Estimates, from a fitted model

ML-estimated heat conductivity [W/(m K)]
BaCdBi<sub>2</sub> (I4/mmm, No. 139) = 12.2
As0.6P0.4 = 9.1
N<sub>0.3</sub>As<sub>0.7</sub>OF = 1.54
Er<sub>2.89</sub>Pb<sub>0.11</sub>Fe<sub>5</sub>O<sub>12</sub> = 4.69
K<sub>0.99</sub>Na<sub>0.01</sub>LuW<sub>2</sub>O<sub>8</sub> = 3.01
LiLuGe = 3.12
TlAlTe<sub>2</sub> = 0.61
LaSb<sub>3</sub>Zn<sub>3</sub> = 1.94
Ag<sub>3</sub>HS = 0.62
MgS<sub>0.2</sub>Se<sub>0.8</sub> (F-43m, No. 216) = 3.25
BaCoSnO<sub>4</sub> = 2.61
Sc0.36Yb1.64Si2O7 = 3.93
Eu3NbO7 = 1.49
Ca<sub>3</sub>SSn = 1.39
Zn0.98Be0.02Se = 9.4
Be<sub>2</sub>CdSe<sub>3</sub> = 3.37
CeSe2IrO = 2.03
RbY(WO4)2 = 2.81
CaMg<sub>5</sub>Sb<sub>4</sub> = 2.30
Cs2WF6 (Fm-3m) = 1.36
RbPS<sub>2</sub> = 1.32
CsGdSn<sub>2</sub>Se<sub>6</sub> = 0.60
Mg<sub>3</sub>Al<sub>2</sub>Si<sub>1.2</sub>Ge<sub>1.8</sub>O<sub>12</sub> = 3.38
Zr3Ni3S4 = 9.6
MnSbSe<sub>3</sub> (R-3, No. 148) = 1.65
NaBiSeO = 0.92
CsLiS (P4/nmm, No. 129) = 1.18
TiMnAs = 5.8
NaO<sub>4</sub>Sb<sub>0.75</sub>Sc<sub>1.25</sub> (Pnma, No. 62) = 3.55
Si3GdRh = 17.8
LuNaO<sub>8</sub>W<sub>2</sub> = 2.85
Fe<sub>3</sub>Si<sub>2</sub>Te<sub>6</sub> = 1.92